Formula	Symmetry	Method	Remark	Result
Ni2PdIrO8(001)	Cmm2, orthorhombic	ML-r2SCAN	-	surface energy γ 1.4 J/m²
In0.25Ga0.75N/Al0.6875Ga0.3125N on AlN(0001)	-	ML-HSE06 + SOC	this method failed a lab check	CBM of Al0.6875Ga0.3125N relative to In0.25Ga0.75N 1.6 eV
Ga2Rh(OH)O4	Cmc2_1, orthorhombic	ML-r2SCAN	-	electron band mass 0.7 mₑ
K3Li2Y15F50	Fm-3m	ML-r2SCAN	-	high-frequency dielectric constant 2.3
CuPd(110)/LiGaO2(010) interface	-	ML-r²SCAN+rVV10	this method failed a lab check	interface separation energy 1.4 J/m²
Hf3Ge4As2P6O29	C2/c, monoclinic	ML-r2SCAN	-	heat of formation -2.4 eV per atom
CuZnPd(210)	F-43m, cubic	ML-r2SCAN	-	work function φ 4.5 eV
crystalline MoPbN2 gate electrode on amorphous Al2O3	-	ML-r2SCAN	a learned potential made the glass	work of separation W_sep without relaxation 1.0 J/m²
SrTa2O3(SbO4)2	C2/c, monoclinic	ML-r2SCAN	without LO-TO splitting	highest Γ-point phonon frequency 916 cm^-1
LuZn3Hf3F21	C2/c	ML-r2SCAN	-	high-frequency dielectric constant 2.2
Yb2Ag3In3	Immm, orthorhombic	ML-r2SCAN	-	compression modulus 63 GPa
a-Si0.83La0.12Ti0.05Ox	-	ML-r2SCAN	a learned potential made the glass	estimated band gap (tail states included) 3.9 eV